Machine-learning estimates for known or invented materials:

Formula & Space group & Case & Method & Remark & Result \\
\hline
tetragonal Al$_{12}$C$_{5}$S$_{8}$ & I$\bar{4}$ & Cu$_{S}$ defect & an ML model of the study of a defect (r²SCAN+rVV10, against HSE06's band edges, with one trapped carrier's self-interaction removed) & further charges may be stable & defect formation enthalpy at mid-gap E$_{F}$ under the growth conditions most favourable to the defect 2.56 eV \\
WMo2N3 & P3m1 & N migration by the vacancy mechanism, path: the easiest & ML-r²SCAN on a learned potential's paths & - & migration energy ΔE$_{m}$ 2.84 eV \\
Rb8Ba12In10Co2Ag3 & P-1 & - & ML-PBEsol & - & bulk modulus 14.0 GPa \\
GeWO4 & Pna21 & - & ML-r²SCANh & - & formation energy -1.91 eV per atom \\